Task: estimate the ML-r2SCAN+rVV10 result for cubic silicon(110)/CaAg<sub>2</sub>Se<sub>2</sub>(001) [Pnma] (remark: this method failed a lab check).
Answer: work per unit area to separate the interface into two free surfaces 1.53 J m⁻²

Q: What does ML-r2SCAN+rVV10 give for monoclinic titanium trisulfide (001)/cubic cesium hexachlorostannate (111) (remark: this method failed a lab check)?
A: The work per unit area to separate the interface into two free surfaces is 0.25 J m⁻².

Q: What does ML-r2SCAN+rVV10 give for cubic TaIr<sub>3</sub>(110)/cubic barium fluoride (110) (remark: this method failed a lab check)?
A: The work per unit area to separate the interface into two free surfaces is 1.23 J m⁻².

Q: What does ML-r2SCAN+rVV10 give for I41/amd Sn(100) on Fm-3m Cu(100) (remark: this method failed a lab check)?
A: The work per unit area to separate the interface into two free surfaces is 2.11 J m⁻².

Task: estimate the ML-r2SCAN+rVV10 result for monoclinic niobium diarsenide (001)/hexagonal zirconium(0001) (remark: this method failed a lab check).
Answer: work per unit area to separate the interface into two free surfaces 4.17 J m⁻²

Task: estimate the ML-r2SCAN+rVV10 result for orthorhombic BiGaO<sub>3</sub>(100)/tetragonal barium trisulfide (001) (remark: this method failed a lab check).
Answer: work per unit area to separate the interface into two free surfaces 0.60 J m⁻²

Task: estimate the ML-r2SCAN+rVV10 result for cubic zinc selenide (110)/monoclinic SrBi<sub>2</sub>O<sub>4</sub>(100) (remark: this method failed a lab check).
Answer: work per unit area to separate the interface into two free surfaces 0.39 J m⁻²

Task: estimate the ML-r2SCAN+rVV10 result for hexagonal titanium(10-11)/tetragonal zinc antimonate (100) (remark: this method failed a lab check).
Answer: work per unit area to separate the interface into two free surfaces 6.35 J m⁻²